Machine-learning estimates, not calculations

theta-Al2O3 (space group C2/m), Nb on Al's site next to Si on O's site; ML-HSE06; charge-conserving binding energy for Nb_Al(0) + Si_O(-1) → Nb_Al–Si_O(-1): 1.69 eV